Under ambient conditions, platinum(II) fluoride has an ML-estimated bulk modulus of 100 GPa.
Under ambient conditions, K5ReN4 has an ML-estimated bulk modulus of 32 GPa.
Under ambient conditions, SeF6 has an ML-estimated bulk modulus of 7.4 GPa.
Under ambient conditions, TmVHgO5 has an ML-estimated bulk modulus of 80 GPa.